YMnB2 in Pnma
functional: ML-r²SCAN
elastic constant C66: 129.5 GPa

Li2CuBr4 in Pnma, orthorhombic
functional: ML-r²SCAN+rVV10
elastic constant C66: 10.0 GPa

SrAuSnGa in C2/m, monoclinic
functional: ML-r²SCAN
elastic constant C66: 25.5 GPa

TmMoO4Cl in C2/m, monoclinic
functional: ML-r²SCAN
elastic constant C66: 9.0 GPa